Estimates, from a fitted model

Columns: ML-estimated Debye temperature Θ_D [K]; ML-estimated highest phonon frequency [cm⁻¹]; ML-estimated CTE [10⁻⁶/K]; ML-estimated formation energy [eV/atom]
Ba1 Hg2 P2 = 191 289 14.3 -0.55
P6/mmm Mn<sub>0.1</sub>Fe<sub>0.9</sub>Sn = 308 273 15.8 -0.07
Gd5Pd2In4 = 213 175 13.7 -0.75
Ag1 Li2 Pd2 = 256 369 20.6 -0.34
SrCoSi3 = 439 391 13.0 -0.44
Mg1 P2 Sn1 = 346 370 4.6 -0.42
Ba<sub>0.9</sub>Sr<sub>0.1</sub>Sn<sub>3</sub> = 190 151 18.7 -0.54
As2 Mn3 Sb6 Sn2 Sr7 = 216 226 14.8 -0.84
Bi2 K2 La1 O4 Te2 = 205 499 20.8 -1.73
Ca2PtAl3 = 349 325 14.5 -0.71
Bi<sub>1.99</sub>Rh<sub>3.5</sub>S<sub>2</sub>Te<sub>0.01</sub> = 197 362 11.9 -0.39
Gd<sub>0.25</sub>Tm<sub>0.75</sub>NiSi = 324 358 11.4 -0.84
LaB2Pd2C = 375 1130 9.3 -0.55
Mn1 Zr2 = 263 234 10.5 -0.13
Al4 Fe1 La1 Si2 = 463 430 12.0 -0.47
Al1 O6 Rb1 Si2 = 496 1152 9.9 -3.14